Approximate values: calculated results with some random noise added.

For the ΔΦ$_{Bn}$ for Sb for Si in plane 1 (site 1, with 3 Ti, 2 Ge and 1 Si as neighbours) at a contact of amorphous Ti0.62(Si,Ge)0.38 on Si0.5Ge0.5, sample 3, the approximate r2SCAN (VASP, relaxed, k points: 4, spin orbit: False) value is about -0.04 eV.
Result for B substituting for Si in plane 4 (site 2, 4 Si neighbors) at the a-Ti$_{0.50}$Si$_{0.50}$/Si interface, sample 20, approximate HSE06 with spin–orbit coupling level, ΔΦ$_{Bn}$: about 1.0 eV.
[approximate r2SCAN (VASP, relaxed)] The ΔΦ$_{Bn}$ for interstitial Se in the amorphous film of an a-Ti$_{0.50}$Si$_{0.50}$/Si contact (site 2, 3 Ti and 7 Si neighbors, wide sample 2) is -0.1 eV.
The approximate r2SCAN (VASP, relaxed) value of the ΔΦ$_{Bn}$ for Se for Si in plane 1 (site 6, with 3 Ti and 3 Si as neighbours) at a contact of amorphous Ti0.50(Si,Ge)0.50 on Si0.5Ge0.5, wide sample 2 is about -0.1 eV.
Evaluating the ΔΦ$_{Bn}$ for Al for Ge in the film (site 1, with 5 Ti and 1 Ge as neighbours) at a contact of amorphous Ti0.50(Si,Ge)0.50 on Si0.5Ge0.5, sample 13 with approximate HSE06 with spin–orbit coupling gives -0.2 eV.
Based on approximate r2SCAN (VASP, relaxed), the ΔΦ$_{Bn}$ for a-Ti$_{0.50}$Si$_{0.50}$/Si contact sample #9 with Si-site Sb in the film (site #5, neighbors 7 × Ti, 1 × Si) is estimated at -0.06 eV.
If you need the ΔΦ$_{Bn}$ for P for Ge in the film (site 1, with 1 Ti and 4 Ge as neighbours) at a contact of amorphous Ti0.33(Si,Ge)0.67 on Si0.5Ge0.5, sample 2, approximate HSE06 with spin–orbit coupling gives about -0.1 eV.
As for substitutional B on Ge site 5 of plane 3, with 2 Ge and 2 Si nearest neighbors, in wide sample 7 of an amorphous Ti$_{0.50}$(Si,Ge)0.50 contact to Si$_{0.5}$Ge$_{0.5}$, the ΔΦ$_{Bn}$ with approximate HSE06 with spin–orbit coupling comes out at 0.30 eV.
For the ΔΦ$_{Bn}$ of Se substituting for Si in plane 2 (site 2, 4 Si neighbors) at the a-Ti$_{0.33}$Si$_{0.67}$/Si interface, sample 1, approximate r2SCAN (VASP, relaxed) yields about -0.1 eV.
Note on substitutional Sb on Si site 1 (3 Ti, 2 Ge and 1 Si neighbors) in plane 1 of the amorphous Ti$_{0.62}$(Si,Ge)0.38/Si$_{0.5}$Ge$_{0.5}$ interface (sample 3): ΔΦ$_{Bn}$ with approximate r2SCAN (VASP, relaxed, k points: 4, spin orbit: False) is -0.01 eV.
With the approximate r2SCAN (VASP, relaxed) functional, the ΔΦ$_{Bn}$ for Ga substituting for Ge in the amorphous Ti$_{0.50}$(Si,Ge)0.50 contact film on Si$_{0.5}$Ge$_{0.5}$ (site 15 with 5 Ti, 2 Ge and 2 Si neighbors, wide sample 4) works out to 0.1 eV.
